Estimated by a model fitted to DFT

Calculations on a film of Ba2BiSbO6(11-20) on Sr3P4(100) with ML-r2SCAN+rVV10 yield a work of separation per unit area of 1.15 J m-2.

With ML-r2SCAN+rVV10, we obtain for a film of Ru2Si(001) on CuInS2(101) (remark: this method failed a lab check: work of separation) a work of separation per unit area of 1.93 J m-2.

With ML-r2SCAN+rVV10, we obtain for the Sb(0001)–RuO2(110) (rutile type) interface (remark: this method has passed no lab check, and failed one on pairs that react) an interface separation energy of 1.03 J m-2.

With ML-r2SCAN+rVV10, we obtain for a film of MgAu(111) on LaCuO2(11-20) (remark: this method failed a lab check: work of separation) a work of separation per unit area of 1.12 J m-2.

With ML-r2SCAN+rVV10, we obtain for the Cd(0001)–KMgF3(110) (cubic perovskite type) interface (remark: this method failed a lab check: a work of adhesion's change between two substrates) an interface separation energy of 0.36 J m-2.

Calculations on a film of BeSe(110) on Rb2S3(100) with ML-r2SCAN+rVV10 yield a work of separation per unit area of 0.64 J m-2.

With ML-r2SCAN+rVV10, we obtain for a film of Ti(10-10) on ScVO4(110) (remark: this method failed a lab check: work of separation) a work of separation per unit area of 4.01 J m-2.

Calculations on R-3m RbTmO2(0001) on P63/mmc WSe2(0001) with ML-r2SCAN+rVV10 yield a work of separation per unit area of 0.32 J m-2.

With ML-r2SCAN+rVV10, we obtain for a film of LaCuO3(11-20) on Cd(0001) a work of separation per unit area of 1.44 J m-2.

Calculations on the Au(001)–La2O3(0001) (A-type sesquioxide type) interface with ML-r2SCAN+rVV10 (remark: this method failed a lab check: a work of adhesion's change between two substrates) yield an interface separation energy of 0.87 J m-2.

With ML-r2SCAN+rVV10, we obtain for a film of NbO(100) on PbSe(110) (remark: this method failed a lab check: work of separation) a work of separation per unit area of 1.73 J m-2.

With ML-r2SCAN+rVV10, we obtain for P63/mmc K3Bi(0001) on P6322 CaTa4O11(11-20) a work of separation per unit area of 1.22 J m-2.

Calculations on a film of TiAl(110) on Sr2Ru3O10(10-1) with ML-r2SCAN+rVV10 yield a work of separation per unit area of 5.51 J m-2.

With ML-r2SCAN+rVV10, we obtain for a film of Cu2ZnGeS4(110) on PbTi3O7(100) a work of separation per unit area of 0.49 J m-2.

Calculations on a film of ScAl3(110) on PdGe(111) with ML-r2SCAN+rVV10 yield a work of separation per unit area of 2.79 J m-2.

Calculations on a film of GaAs(100) on hexagonal CuAlO2(10-10) with ML-r2SCAN+rVV10 yield a work of separation per unit area of 0.69 J m-2.